Estimates for ideal, clean interfaces

Crystal, Theory, Remark, Result
Ti(0001) on top of δ-MoN-type MoN(10−11), estimated r2SCAN+rVV10, "this method has passed no lab check, and failed one on pairs that react", separation work 5.39 J m⁻²
ferroelectric orthorhombic HfO2(100)/scheelite ZrGeO4(001), estimated r2SCAN+rVV10, -, ideal work of separation (W_sep) 2.5 J m⁻²